Se8TeTi6 (R-3) by ML-r²SCAN -> interband ε2 (0.5 eV) 32.9
N2YZr3 (P-3m1) by ML-r²SCAN -> interband ε2 (0.5 eV) 40.0
AlCuHfNi (P-3m1) by ML-r²SCAN -> interband ε2 (0.5 eV) 35.4
BiCaIn6 (Cmmm) by ML-r²SCAN -> interband ε2 (0.5 eV) 160
Al5PdSi4 (P4/mmm) by ML-r²SCAN -> interband ε2 (0.5 eV) 70
Ti2SbS (R3m) by ML-r²SCAN -> interband ε2 (0.5 eV) 38.8
AuBaCa2Ge (I4mm) by ML-r²SCAN -> interband ε2 (0.5 eV) 16.4
HfIn5Sc4 (P4/mmm) by ML-r²SCAN -> interband ε2 (0.5 eV) 40.0
PuSe2Y3 (P-3m1) by ML-r2SCAN+rVV10 -> interband ε2 (0.5 eV) 45.4
AgCoLa (Cmcm) by ML-r²SCAN -> interband ε2 (0.5 eV) 51
ZnIn4 (I4/mmm) by ML-r²SCAN -> interband ε2 (0.5 eV) 110
Co8Cu7GaPt16 (R3m) by ML-r²SCAN -> interband ε2 (0.5 eV) 93
Al2InNb (Cmcm) by ML-r²SCAN -> interband ε2 (0.5 eV) 22.5
AsHf2Ti (P63/mmc) by ML-r²SCAN -> interband ε2 (0.5 eV) 39.0
Sc6HfSe8 (Fm-3m) by ML-r²SCAN -> interband ε2 (0.5 eV) 25.7
CaIrP3 (I4mm) by ML-r²SCAN -> interband ε2 (0.5 eV) 15.5